README: all listed values are machine-learned estimates of what the stated method would give and should not be cited as calculations or measurements. Some random noise has been added.

Note that the ML-estimated r2SCAN relaxed separation energy per unit area for the Ni(111)/baddeleyite-type ZrO2(001) interface after the addition of S at an areal density of 2.5 nm^-2 (remark: not checked against measurements) is 0.27 J/m².
For the interfacial work of separation (both surfaces relaxed, impurity retained by the one that binds it more strongly) of the NiAl(110)-on-rhenium diboride-type ReB2(11-20) interface carrying 6.7 atoms of C per square nanometre (remark: this method has passed no lab check, and failed one on pairs that react), ML-estimated r2SCAN+rVV10 yields 3.46 J/m2.
The ML-estimated r2SCAN+rVV10 value of the relaxed work of separation (cost per unit area of detaching the film, with the impurity on the more favourable face) for Re(0001) deposited over 1.1e15 S atoms per square centimetre on Hf-ended orthorhombic perovskite-type SrHfO3(010) (remark: this method failed a lab check: a work of adhesion's change between two substrates) is about 0.52 J/m².
What does ML-estimated r2SCAN+rVV10 give for the relaxed separation work of an interface holding a sheet density of 9.9e14 Mn atoms per cm² between TiAl(101) and β-YF3-type YF3(010) (remark: this method failed a lab check: a work of adhesion's change between two substrates)? 0.59 J/m2.
For the interface between W(110) and Hf-ended SrHfO3(101) (orthorhombic perovskite structure) containing 1.5 Mn atoms per square nanometre (remark: not checked against measurements), the interfacial work of separation (both surfaces relaxed, impurity retained by the one that binds it more strongly) at the ML-estimated r2SCAN level of theory is 1.62 J/m2.
For the Pd(001)/baddeleyite-type HfO2(111) junction incorporating N at an areal density of 6.2 nm^-2 (remark: this method failed a lab check: a work of adhesion's change between two substrates), the work of separation (relaxed, with the impurity staying on whichever surface gives the lower energy) expected from ML-estimated r2SCAN+rVV10 is about 0.6 J/m2.
For Mo(110)/bixbyite-type Sc2O3(110) with 2.9e14 N atoms per square centimetre between film and substrate (remark: not checked against measurements), ML-estimated r2SCAN gives the work of separation as 1.01 J/m².
With the ML-estimated r2SCAN+rVV10 functional, the work of separation (relaxed separated slabs minus the joined interface, per unit area, with the impurity on its preferred side) for SrO-ended SrTiO3(001) (cubic perovskite structure) covered first with H at an areal density of 6.6 nm^-2 and then with Mo(110) (remark: this method failed a lab check: a work of adhesion's change between two substrates) works out to 1.0 J/m2.
For Pd(111) on anti-CdI2-type Ta2C(01-12) with P at 5.5 atoms per nm² trapped beneath the film (remark: this method has passed no lab check, and failed one on pairs that react), we find the ML-estimated r2SCAN+rVV10 work of separation (relaxed, with the impurity staying on whichever surface gives the lower energy) to be 3.7 J/m2.
At the ML-estimated r2SCAN+rVV10 level, the work of separation (relaxed, with the impurity staying on whichever surface gives the lower energy) for the Au(111)-on-B-ended aluminium diboride-type TiB2(0001) interface carrying 1.4e15 atoms/cm² of O (remark: this method has passed no lab check, and failed one on pairs that react) is 0.4 J/m².
The relaxed separation work (lower of the values for leaving the impurity on the film or on the substrate) obtained with ML-estimated r2SCAN+rVV10 for an overlayer of Au(111) on Y2SiO5(-111) (X2 oxyorthosilicate structure) with O at 0.55 monolayer coverage at the buried interface (remark: this method failed a lab check: a work of adhesion's change between two substrates) is 1.2 J/m².
For a system consisting of rock salt-type TiN(110) coated with Nb(110), with Si at a coverage of 0.91 ML at the boundary (remark: not checked against measurements), the ML-estimated r2SCAN relaxed separation energy per unit area is about 2.9 J/m2.
ML-estimated r2SCAN+rVV10 puts the interfacial work of separation for CoAl(110) deposited over 1.0e15 atoms/cm² of P on WSi-ended W5Si3-type W5Si3(110) (remark: this method has passed no lab check, and failed one on pairs that react) at about 2.6 J/m².
Method: ML-estimated r2SCAN; property: separation energy per unit area (after relaxation, impurity kept on the side that minimizes the energy); structure: an interface holding O at 13.1 atoms per nm² between TiN(001) and TiSi2(111) (C49 structure) (remark: not checked against measurements); value: about 0.00 J/m².
As for the Sb(0001)/Mo-ended A15-type Mo3Si(001) stack with an amount of B equivalent to 1.17 ML between the layers (remark: not checked against measurements), the work of separation after relaxation with ML-estimated r2SCAN comes out at 1.2 J/m2.
Turning to a layer of Mo(110) on a substrate of TiO2-ended cubic perovskite-type SrTiO3(001) with 11.5 B atoms per square nanometre sandwiched between them (remark: this method failed a lab check: a work of adhesion's change between two substrates), the ML-estimated r2SCAN+rVV10 work of separation (relaxed, with the impurity staying on whichever surface gives the lower energy) amounts to 1.93 J/m2.
